Formula	Functional	Remark	Predicted Tauc gap [eV]
amorphous hafnium titanium zirconium oxide (Hf0.7Ti0.22Zr0.08O2)	ML-r²SCAN with HSE06's shift	a learned potential made the glass; this method failed a lab check	4.33
amorphous La43Nb41Ni16 oxide	ML-r²SCAN with HSE06's shift	a learned potential made the glass; this method failed a lab check	4.50
amorphous Zr–Sb–S (16 at.% Zr, 50 at.% Sb and 34 at.% S)	ML-r²SCAN with HSE06's shift	a learned potential made the glass; this method failed a lab check	0.76
amorphous tantalum zirconium oxide (Zr/(Ta+Zr) = 0.21)	ML-r²SCAN with HSE06's shift	a learned potential made the glass; this method failed a lab check	4.70
amorphous Hf69B31 oxynitride with 28% N	ML-r²SCAN with HSE06's shift	a learned potential made the glass; this method failed a lab check	3.99
amorphous As–Te–Se (5 at.% As, 55 at.% Te and 40 at.% Se)	ML-r²SCAN with HSE06's shift	a learned potential made the glass; this method failed a lab check	0.66
amorphous Si54Zr25Al21 oxynitride with 23% N	ML-r²SCAN with HSE06's shift	a learned potential made the glass; this method failed a lab check	4.25
amorphous Ge36Nb20Te26Se18	ML-r²SCAN with HSE06's shift	a learned potential made the glass; this method failed a lab check	1.07